# Surrogate-model predictions for known or invented materials (not simulated directly)

* non-crystalline Zr₀.₅₇Al₀.₂₃Mg₀.₂Ox: ML-r2SCAN+rVV10 (remark: a learned potential made the glass) ΔE_form -3.46 eV/atom
* non-crystalline Ge–C (9 at.% Ge and 91 at.% C, 3.311 g/cm3): ML-r2SCAN+rVV10 (remark: a learned potential made the glass) ΔE_form 0.57 eV/atom
* amorphous In69Sn17Ge14 oxide: ML-r2SCAN+rVV10 (remark: a learned potential made the glass) ΔE_form -1.78 eV/atom
* non-crystalline AlGeOx (Al:Ge = 90:10): ML-r2SCAN+rVV10 (remark: a learned potential made the glass) ΔE_form -3.04 eV/atom
* a-Mo–Ta–Co–Si (42 at.% Mo, 19 at.% Ta, 12 at.% Co and 27 at.% Si): ML-r²SCAN (remark: a learned potential made the glass) ΔE_form -0.12 eV/atom
* amorphous La68Y32 oxide: ML-r2SCAN+rVV10 (remark: a learned potential made the glass) ΔE_form -3.70 eV/atom
* non-crystalline Ga–Si–Se (26 at.% Ga, 15 at.% Si and 59 at.% Se): ML-r2SCAN+rVV10 (remark: a learned potential made the glass) ΔE_form -0.49 eV/atom
* a-Fe–Y–B (52 at.% Fe, 27 at.% Y and 21 at.% B): ML-r²SCAN (remark: a learned potential made the glass) ΔE_form 0.02 eV/atom
* non-crystalline Ag–Te (28 at.% Ag and 72 at.% Te): ML-r2SCAN+rVV10 (remark: a learned potential made the glass) ΔE_form 0.05 eV/atom
* non-crystalline In₀.₇₃Pb₀.₂₇Ox: ML-r2SCAN+rVV10 (remark: a learned potential made the glass) ΔE_form -1.69 eV/atom
* amorphous Ag7Ge4Te89: ML-r2SCAN+rVV10 (remark: a learned potential made the glass) ΔE_form 0.11 eV/atom
* non-crystalline Si₀.₅₅Zn₀.₄₅Ox: ML-r2SCAN+rVV10 (remark: a learned potential made the glass) ΔE_form -2.46 eV/atom
* non-crystalline Hf₀.₄Ta₀.₃₁Y₀.₁₈La₀.₁₁Ox: ML-r2SCAN+rVV10 (remark: a learned potential made the glass) ΔE_form -3.56 eV/atom
* amorphous Al91Zn9 oxynitride with 62% N: ML-r2SCAN+rVV10 (remark: a learned potential made the glass) ΔE_form -1.92 eV/atom
* non-crystalline Hf–Na–P–Se (12 at.% Hf, 3 at.% Na, 5 at.% P and 80 at.% Se): ML-r2SCAN+rVV10 (remark: a learned potential made the glass) ΔE_form -0.32 eV/atom
* amorphous Al43La33Hf24 oxynitride with 49% N: ML-r2SCAN+rVV10 (remark: a learned potential made the glass) ΔE_form -2.50 eV/atom
* a-Nb–Ge–As (66 at.% Nb, 15 at.% Ge and 19 at.% As): ML-r2SCAN+rVV10 (remark: a learned potential made the glass) ΔE_form -0.39 eV/atom
* non-crystalline Al–As–Se (21 at.% Al, 21 at.% As and 58 at.% Se): ML-r2SCAN+rVV10 (remark: a learned potential made the glass) ΔE_form -0.46 eV/atom
* amorphous Hf77Mg13Ti10 oxide: ML-r2SCAN+rVV10 (remark: a learned potential made the glass) ΔE_form -3.62 eV/atom
* non-crystalline Nb-Si-O-N (cation ratio Nb:Si = 52:48, N/(N+O) = 0.76): ML-r2SCAN+rVV10 (remark: a learned potential made the glass) ΔE_form -1.50 eV/atom
* amorphous Ta42Nb30Al20Ni8 oxynitride with 38% N: ML-r2SCAN+rVV10 (remark: a learned potential made the glass) ΔE_form -2.25 eV/atom
* non-crystalline In–Ge–Te–Se (7 at.% In, 20 at.% Ge, 52 at.% Te and 21 at.% Se): ML-r2SCAN+rVV10 (remark: a learned potential made the glass) ΔE_form -0.07 eV/atom
* amorphous Fe79La21 oxynitride with 50% N: ML-r2SCAN+rVV10 (remark: a learned potential made the glass) ΔE_form -1.36 eV/atom
* non-crystalline Hf-Y-O-N (cation ratio Hf:Y = 54:46, N/(N+O) = 0.37): ML-r2SCAN+rVV10 (remark: a learned potential made the glass) ΔE_form -3.00 eV/atom
* non-crystalline Al₀.₄₈Si₀.₃₂Zr₀.₂Ox: ML-r2SCAN+rVV10 (remark: a learned potential made the glass) ΔE_form -3.19 eV/atom
* amorphous Ti73Ba24Zr3 oxide: ML-r2SCAN+rVV10 (remark: a learned potential made the glass) ΔE_form -3.39 eV/atom
* amorphous Al41Si24La18Zr17 oxide: ML-r2SCAN+rVV10 (remark: a learned potential made the glass) ΔE_form -3.35 eV/atom
* non-crystalline Ti–N (46 at.% Ti and 54 at.% N, 2.359 g/cm3): ML-r2SCAN+rVV10 (remark: a learned potential made the glass) ΔE_form -1.69 eV/atom
* non-crystalline Co–B–P (7 at.% Co, 9 at.% B and 84 at.% P): ML-r²SCAN (remark: a learned potential made the glass) ΔE_form -0.08 eV/atom
* non-crystalline Cu–Zr–Si (47 at.% Cu, 9 at.% Zr and 44 at.% Si, 2.861 g/cm3): ML-r2SCAN+rVV10 (remark: a learned potential made the glass) ΔE_form 0.14 eV/atom
* a-Ti–Co–W–B (43 at.% Ti, 39 at.% Co, 8 at.% W and 10 at.% B): ML-r²SCAN (remark: a learned potential made the glass) ΔE_form -0.13 eV/atom
* non-crystalline Pt–Si (28 at.% Pt and 72 at.% Si, 2.443 g/cm3): ML-r2SCAN+rVV10 (remark: a learned potential made the glass) ΔE_form -0.18 eV/atom